Machine-learning estimates, not calculations

Calculations on In interstitial, q = +3 in HfO2 in Pca21 (polar orthorhombic) with ML-predicted r2SCAN yield a migration barrier of 2.02 eV.

With ML-predicted HSE06, we obtain for Pd(i)^+1 in Si (diamond-cubic) a hopping barrier for long-range diffusion of 0.24 eV.

Calculations on the -1 state of La on Be moving with a neighbouring V_Be in wurtzite BeO with surrogate r2SCAN yield a rate-limiting migration barrier of 2.74 eV.

With ML-estimated hybrid DFT (HSE06), we obtain for migration of the vanadium interstitial in tin dioxide (SnO2) in P42/mnm (rutile, q = +1) a migration barrier of 0.94 eV.

Calculations on Si migration by the interstitial mechanism in YOF in R-3m (rhombohedral, charge +4) with estimated r2SCAN yield an energy barrier for diffusion (excluding formation) of 2.23 eV.

Calculations on Au on interstitial sites [0] in BN (zinc-blende) with ML-estimated r2SCAN yield a kinetic barrier to long-range diffusion of 1.19 eV.

With estimated r2SCAN, we obtain for Mn_i in the +2 charge state in wurtzite AlN an activation energy for migration of 2.06 eV.

Calculations on the interstitial Pt atom in the 0 charge state in ZrSiO4 (zircon-type) with ML-HSE06 yield a kinetic barrier to long-range diffusion of 0.6 eV.